Estimated by a model fitted to DFT

formula, theory, remark, result
hexagonal Nb3Se4(10-10) on a cubic MgPd(110) substrate, ML-r2SCAN+rVV10, -, work of interfacial separation 1.25 J/m²
cementite-type Cr3C(010) on an orthorhombic Nb2C(100) substrate, ML-r2SCAN+rVV10, -, work of interfacial separation 4.75 J/m²
P4/mmm NbRu(101) on P4/mmm FeNi(001), ML-r2SCAN+rVV10, -, work of interfacial separation 5 J/m²
tetragonal Nb5Si3(100) on a cubic Mo3Ga(100) substrate, ML-r2SCAN+rVV10, -, work of interfacial separation 4.64 J/m²
Fm-3m LaTe(100) on I4/mcm Fe2B(001), ML-r2SCAN+rVV10, -, work of interfacial separation 1.97 J/m²
cubic YbHg(110) on an orthorhombic CaAg(010) substrate, ML-r2SCAN+rVV10, -, work of interfacial separation 1.32 J/m²
tetragonal Hf2Ge(101) on a trigonal TiTe2(0001) substrate, ML-r2SCAN+rVV10, -, work of interfacial separation 1.17 J/m²
hexagonal NbSe2(0001) on a hexagonal Ta3AlC2(0001) substrate, ML-r2SCAN+rVV10, -, work of interfacial separation 2.37 J/m²
tetragonal HgCdTe2(001) [zincblende (100)] on a chalcopyrite MgGeP2(110) substrate, ML-r2SCAN+rVV10, -, work of interfacial separation 0.38 J/m²
Ga(010)–SiC(10−10) (4H structure) interface, ML-r2SCAN+rVV10, this method failed its lab check, work of separation (WoS) 2.88 J/m²
Cd(0001)–VC(110) (rock salt type) interface, ML-r2SCAN+rVV10, "this method has passed no lab check, and failed one on pairs that react", work of separation (WoS) 2.07 J/m²
cubic Nb3Al2C(100) on a cubic ZrRu(100) substrate, ML-r2SCAN+rVV10, -, work of interfacial separation 5.25 J/m²
B2 TbZn(110) on a cubic ZnS(110) substrate, ML-r2SCAN+rVV10, this method failed a lab check: work of separation, work of interfacial separation 1.65 J/m²
I4/mcm CoSn2(110) on Fd-3m NdMg2(100), ML-r2SCAN+rVV10, -, work of interfacial separation 2.46 J/m²
CsCl-type TiTc(100) on a tetragonal CdZnTe2(112) [zincblende (110)] substrate, ML-r2SCAN+rVV10, this method failed a lab check: work of separation, work of interfacial separation 2.16 J/m²
Fm-3m ScS(100) on P63/mmc Mo2GaC(0001), ML-r2SCAN+rVV10, -, work of interfacial separation 2.59 J/m²
tetragonal Nb4O5(100) on a hexagonal C(0001) substrate, ML-r2SCAN+rVV10, -, work of interfacial separation 0.64 J/m²
face-centered cubic Rh(111) on an antifluorite K2Te(111) substrate, ML-r2SCAN+rVV10, this method failed a lab check: work of separation, work of interfacial separation 1.11 J/m²
hexagonal NiSb(10-10) on a tetragonal AgGaS2(110) substrate, ML-r2SCAN+rVV10, this method failed a lab check: work of separation, work of interfacial separation 0.84 J/m²
body-centered cubic Li(110) on a monoclinic NdS2(100) substrate, ML-r2SCAN+rVV10, this method failed a lab check: work of separation, work of interfacial separation 1.3 J/m²
cubic Co2MnSi(110) on a tetragonal Cr5B3(001) substrate, ML-r2SCAN+rVV10, -, work of interfacial separation 5.18 J/m²
Sr(001)–Ga2O3(0001) (corundum structure) interface, ML-r2SCAN+rVV10, this method failed a lab check: a work of adhesion's change between two substrates, work of separation (WoS) 2.41 J/m²
hexagonal Ti2InN(0001) on a tetragonal ZnSiAs2(110) substrate, ML-r2SCAN+rVV10, this method failed a lab check: work of separation, work of interfacial separation 3.22 J/m²
tetragonal FePt(001) on a monoclinic ZnV2O6(201) substrate, ML-r2SCAN+rVV10, this method failed a lab check: work of separation, work of interfacial separation 2.44 J/m²